A fitted model's guesses for real and hypothetical materials (not first-principles results):

Calculations on monolayer GeS on NiAl(110) with ML-r2SCAN+rVV10 with HSE06 band edges (remark: this method failed a lab check) yield a Schottky barrier to the conduction band of 1.15 eV.
Calculations on NaCr2Pd3Cl3 (Fmmm) with ML-r2SCAN+U yield an enthalpy of formation of -0.76 eV per atom.
With ML-HSE, we obtain for TlInNiF6 (Imma) an estimated Eg of 4.89 eV.
With an ML model of a dielectric-dependent hybrid+SOC, we obtain for the KTaO3/SrSnO3 heterojunction (substrate: SrTiO3(001)) (remark: this method failed a lab check) a ΔEv (first layer relative to the second layer) of 0.40 eV.